README: all listed values are machine-learned estimates of what the stated method would give and should not be cited as calculations or measurements. Some random noise has been added.

Question: For Fe at an interstitial site at the interface of Ge(001) with an overlayer of Ta5Si3 (relaxed from COD 1528331) (remark: an idealized interface), what is the interface segregation energy (referenced to the dopant inside the semiconductor, negative if the best interface site attracts it) in surrogate r2SCAN? Answer: -3.61 eV.
In the case of HfW2 on Si(110) with one Nb atom in an interstitial position at the interface (remark: an idealized interface), the segregation energy (energy change on moving the dopant from inside the semiconductor to its most stable interface site) from surrogate r2SCAN is -2.9 eV.
The surrogate r2SCAN functional places the segregation energy for one Pd atom in an interstitial position in the interfacial region of PdSn3/SiGe(001) (remark: an idealized interface) at about -2.1 eV.
The short answer is that the surrogate r2SCAN energy of segregation (dopant at the optimal interface site minus dopant in the semiconductor) for the Pd_i defect at an interface site in the YZn3/Si(110) stack (remark: an idealized interface) is -2.1 eV.
The surrogate HSE06 data give the neutral complex binding energy for a complex of P on the Ga sublattice and an extra Pd atom between lattice sites at nearest-neighbour separation in wurtzite GaN as 1.62 eV.
